Properties predicted by machine learning for possibly hypothetical materials (not calculations)

1. GaF [I4mm]: ML-r²SCAN estimated band gap Eg 0.6 eV
2. V3Sn [Fm-3m]: ML-r²SCAN estimated band gap Eg 0.0 eV